crystal, symmetry, system, functional, remark, result
amorphous Hf56Si44 oxynitride with 29% N, -, -, ML-r²SCAN+rVV10, a learned potential made the glass, Young's modulus of elasticity 136 GPa
C4H8CaN2O6, C2/c, -, ML-r²SCAN+U+rVV10 and HSE06, -, high-frequency dielectric constant 2.41
CaBa2Te3, P-3m1, I substituting for Te, ML-hybrid DFT (HSE06), further charges may be stable, donor level (+/0) above Ev 2.16 eV
amorphous Co87Al13 oxide, -, -, ML-r²SCAN+rVV10, a learned potential made the glass, Young's modulus of elasticity 117 GPa
In0.5Al0.5As0.5Sb0.5/Hg0.3125Mg0.6875Se on InP(001), -, -, ML-HSE06 + spin-orbit coupling, this method failed a lab check, valence band step from Hg0.3125Mg0.6875Se to In0.5Al0.5As0.5Sb0.5 1.40 eV
a-Si29.3In7.8O47.8N15.1, -, -, an ML model of a learned potential, -, ρ_mass 3.05 g cm⁻³
amorphous scandium-sulfur (12 at.% Sc and 88 at.% S), -, -, ML-r²SCAN with HSE06's shift, a learned potential made the glass; this method failed a lab check, predicted Tauc gap energy ET 2.27 eV
Hg2PbO2, R-3m, (11-20)-oriented surface, ML-DFT (r2SCAN), -, valence band maximum below the vacuum level 4.86 eV
ZnScO2F, P4mm, -, ML-r²SCAN+rVV10, without LO-TO splitting, ω_max(Γ) 637 1/cm
Ca2Zn4GeSi3, P-4m2, -, ML-DFT (r2SCAN), -, incompressibility 74 GPa
HgB4N2H4Cl2, I4/mmm, -, ML-r²SCAN and r²SCAN+rVV10, -, high-frequency dielectric constant 3.41
amorphous P58Si42 oxide, -, -, ML-r²SCAN with HSE06's shift, a learned potential made the glass; this method failed a lab check, predicted Tauc gap energy ET 7.58 eV
Sc4NiGe4, Pnma, -, ML-DFT (r2SCAN), -, formation energy -0.84 eV atom⁻¹
AcSc(PO4)2, P-3m1, (11-20) surface, ML-DFT (r2SCAN), -, E_surf 0.83 J m-2
AlCu2Ba6, Immm, -, ML-DFT (r2SCAN), -, predicted bandgap energy 0.00 eV
a-Bi-Ta-O (cation ratio Bi:Ta = 57:43), -, -, ML-r²SCAN+rVV10, a learned potential made the glass, Young's modulus of elasticity 63 GPa